Estimates only: a machine-learned model predicted what each named method would give, and no value below is a calculation or measurement. Some random noise has been added.

Property: binding energy (positive if they attract) (between neutral defects); system: a nickel interstitial defect neighboring a ruthenium interstitial defect in cubic scandium(III) oxide (#206); estimated HSE06 value: 0.7 eV.
For the product of an added gold atom on top of the layer falling into a vacancy left by a missing W atom in 1L-WS2, we find the estimated HSE06 pair stabilization energy (energy saved by combining two neutral defects into a neutral complex) to be 2.86 eV.
The estimated r²SCAN functional places the segregation energy per dopant atom for beryllium occupying one Si site at the a-Y2Zr2O7/Si3Ge(001) interface (remark: an idealized interface; a learned potential made the glass) at -1.13 eV.
In this work, the dopant segregation energy for a substitutional phosphorus atom placed at the Zr5Si3-on-Si(111) interface (remark: an idealized interface) at the estimated r²SCAN level is -1.9 eV.
The estimated r2SCAN+rVV10 data give the work of separation after relaxation for the interface between TiN(001) and Ni2B(101) containing 5.0e14 atoms/cm² of nitrogen (remark: this method has passed no lab check, and failed one on pairs that react) as 1.2 J/m².
Entry for the (Be_Sc + Br_O) complex in cubic Sc₂O₃: estimated HSE06 binding energy (positive if they attract) (between neutral defects) = 5.8 eV.
